Q: What does ML-HSE06 + SOC give for In0.6875Al0.3125As0.1875P0.8125/In0.0625Al0.375Ga0.5625As0.1875P0.8125 on GaP(001) (remark: this method failed a lab check)?
A: The hole barrier from the first layer into the second is 0.28 eV.

Task: estimate the ML-HSE06 + SOC result for the MgSSe (56.25% Se)/AlGaP (81.25% Al) heterojunction on GaAs(001) (remark: this method failed a lab check).
Answer: hole barrier from the first layer into the second -1.30 eV

Q: What does ML-HSE06 + SOC give for the InAlAs (12.5% In)/InAs heterojunction on InP(110) (remark: this method failed a lab check)?
A: The hole barrier from the first layer into the second is -0.54 eV.

Task: estimate the ML-HSE06 + SOC result for the HgZnS (31.25% Hg)/In<sub>0.125</sub>Al<sub>0.375</sub>Ga<sub>0.5</sub>As<sub>0.8125</sub>Sb<sub>0.1875</sub> heterojunction on GaAs(001) (remark: this method failed a lab check).
Answer: hole barrier from the first layer into the second -1.28 eV

Task: estimate the ML-HSE06 + SOC result for In0.6875Al0.0625Ga0.25As/InP on GaSb(110) (remark: this method failed a lab check).
Answer: hole barrier from the first layer into the second 0.32 eV

Task: estimate the ML-HSE06 + SOC result for the AlGaAs (68.75% Al)/AlP heterojunction on GaAs(001) (remark: this method failed a lab check).
Answer: hole barrier from the first layer into the second 0.54 eV

Q: What does ML-HSE06 + SOC give for the SiGe (46.875% Ge)/SiGe (43.75% Ge) heterojunction on GaAs(001) (remark: this method failed a lab check)?
A: The hole barrier from the first layer into the second is 0.02 eV.

Q: What does ML-HSE06 + SOC give for the SiSn (6.25% Sn)/ZnS<sub>0.625</sub>Se<sub>0.25</sub>Te<sub>0.125</sub> heterojunction on GaAs(001) (remark: this method failed a lab check)?
A: The hole barrier from the first layer into the second is 0.84 eV.

Q: What does ML-HSE06 + SOC give for the AlGaN (81.25% Al)/InAlN (18.75% In) heterojunction on GaN(10−10) (remark: this method failed a lab check)?
A: The hole barrier from the first layer into the second is -0.16 eV.

Q: What does ML-HSE06 + SOC give for the AlAsSb (62.5% Sb)/ZnSTe (93.75% Te) heterojunction on InP(001) (remark: this method failed a lab check)?
A: The hole barrier from the first layer into the second is 0.19 eV.

Q: What does ML-HSE06 + SOC give for the Ir<sub>0.875</sub>Sb<sub>0.125</sub>/Si<sub>0.59375</sub>Ge<sub>0.3125</sub>Sn<sub>0.09375</sub> heterojunction on Si<sub>0.75</sub>Ge<sub>0.25</sub>(001) (remark: this method failed a lab check)?
A: The hole barrier from the first layer into the second is -0.16 eV.

Q: What does ML-HSE06 + SOC give for the ZnCdSe (31.25% Zn)/AlAsSb (87.5% Sb) heterojunction on InP<sub>0.75</sub>Sb<sub>0.25</sub>(001) (remark: this method failed a lab check)?
A: The hole barrier from the first layer into the second is -1.09 eV.

Q: What does ML-HSE06 + SOC give for the In<sub>0.4375</sub>Al<sub>0.125</sub>Ga<sub>0.4375</sub>P/GaPSb (31.25% Sb) heterojunction on GaAs(001) (remark: this method failed a lab check)?
A: The hole barrier from the first layer into the second is -0.69 eV.

Q: What does ML-HSE06 + SOC give for the AlAs/In<sub>0.375</sub>Ga<sub>0.625</sub>As<sub>0.625</sub>P<sub>0.375</sub> heterojunction on GaAs(001) (remark: this method failed a lab check)?
A: The hole barrier from the first layer into the second is -0.51 eV.

Q: What does ML-HSE06 + SOC give for the In<sub>0.1875</sub>Ga<sub>0.8125</sub>As<sub>0.25</sub>Sb<sub>0.75</sub>/InGaAs (56.25% In) heterojunction on InAs(001) (remark: this method failed a lab check)?
A: The hole barrier from the first layer into the second is 0.36 eV.

Q: What does ML-HSE06 + SOC give for the In<sub>0.5</sub>Ga<sub>0.5</sub>As<sub>0.9375</sub>Sb<sub>0.0625</sub>/In<sub>0.75</sub>Al<sub>0.25</sub>As<sub>0.5</sub>Sb<sub>0.5</sub> heterojunction on AlSb(001) (remark: this method failed a lab check)?
A: The hole barrier from the first layer into the second is 0.00 eV.

Task: estimate the ML-HSE06 + SOC result for GaAs/Hg0.375Zn0.625S0.6875Se0.3125 on GaAs(110) (remark: this method failed a lab check).
Answer: hole barrier from the first layer into the second 0.88 eV

Q: What does ML-HSE06 + SOC give for the Cd<sub>0.375</sub>Mg<sub>0.625</sub>S<sub>0.1875</sub>Te<sub>0.8125</sub>/InAlP (75% In) heterojunction on GaSb(001) (remark: this method failed a lab check)?
A: The hole barrier from the first layer into the second is -0.16 eV.

Task: estimate the ML-HSE06 + SOC result for the ZnMgSe (43.75% Zn)/GaAsP (37.5% P) heterojunction on InP(001) (remark: this method failed a lab check).
Answer: hole barrier from the first layer into the second -1.41 eV

Q: What does ML-HSE06 + SOC give for the InAlP (68.75% In)/ZnMgSe (37.5% Zn) heterojunction on GaAs<sub>0.875</sub>P<sub>0.125</sub>(001) (remark: this method failed a lab check)?
A: The hole barrier from the first layer into the second is 0.84 eV.

Q: What does ML-HSE06 + SOC give for the InGaAs (68.75% In)/InAlP (81.25% In) heterojunction on In<sub>0.75</sub>Al<sub>0.25</sub>As(001) (remark: this method failed a lab check)?
A: The hole barrier from the first layer into the second is 0.39 eV.

Q: What does ML-HSE06 + SOC give for AlAs0.3125Sb0.6875/Al0.25Ga0.75As0.3125Sb0.6875 on InAs(001) (remark: this method failed a lab check)?
A: The hole barrier from the first layer into the second is -0.37 eV.

Task: estimate the ML-HSE06 + SOC result for the InGaAs (37.5% In)/AlAsP (18.75% P) heterojunction on GaP(110) (remark: this method failed a lab check).
Answer: hole barrier from the first layer into the second 0.91 eV

Q: What does ML-HSE06 + SOC give for the In<sub>0.25</sub>Al<sub>0.75</sub>As<sub>0.3125</sub>P<sub>0.6875</sub>/GaAs heterojunction on In<sub>0.125</sub>Ga<sub>0.875</sub>P(110) (remark: this method failed a lab check)?
A: The hole barrier from the first layer into the second is -0.76 eV.

Q: What does ML-HSE06 + SOC give for the GaAsP (43.75% P)/SiGe (12.5% Ge) heterojunction on GaAs(110) (remark: this method failed a lab check)?
A: The hole barrier from the first layer into the second is -0.13 eV.

Task: estimate the ML-HSE06 + SOC result for the ZnCdS (81.25% Zn)/In<sub>0.1875</sub>Al<sub>0.8125</sub>As<sub>0.4375</sub>P<sub>0.5625</sub> heterojunction on In<sub>0.49</sub>Ga<sub>0.51</sub>As(001) (remark: this method failed a lab check).
Answer: hole barrier from the first layer into the second -0.72 eV

Task: estimate the ML-HSE06 + SOC result for the Zn<sub>0.5</sub>Mg<sub>0.5</sub>S<sub>0.625</sub>Se<sub>0.375</sub>/ZnSe heterojunction on GaAs(001) (remark: this method failed a lab check).
Answer: hole barrier from the first layer into the second -0.75 eV

Task: estimate the ML-HSE06 + SOC result for the Al<sub>0.6875</sub>Ga<sub>0.3125</sub>As<sub>0.5625</sub>Sb<sub>0.4375</sub>/ZnSeTe (81.25% Te) heterojunction on InP(001) (remark: this method failed a lab check).
Answer: hole barrier from the first layer into the second 0.19 eV

Q: What does ML-HSE06 + SOC give for In0.125Ga0.875As/GaAs0.625P0.375 on AlP(001) (remark: this method failed a lab check)?
A: The hole barrier from the first layer into the second is 0.30 eV.

Task: estimate the ML-HSE06 + SOC result for the In<sub>0.4375</sub>Ga<sub>0.5625</sub>As<sub>0.25</sub>Sb<sub>0.75</sub>/InP heterojunction on InAs(001) (remark: this method failed a lab check).
Answer: hole barrier from the first layer into the second 0.83 eV

Q: What does ML-HSE06 + SOC give for Zn0.375Cd0.625S0.0625Se0.9375/Al0.125Ga0.875As0.5Sb0.5 on In0.875Al0.125As(001) (remark: this method failed a lab check)?
A: The hole barrier from the first layer into the second is -1.20 eV.

Q: What does ML-HSE06 + SOC give for the ZnCdTe (87.5% Zn)/In<sub>0.6875</sub>Ga<sub>0.3125</sub>As<sub>0.4375</sub>Sb<sub>0.5625</sub> heterojunction on GaSb(001) (remark: this method failed a lab check)?
A: The hole barrier from the first layer into the second is -0.53 eV.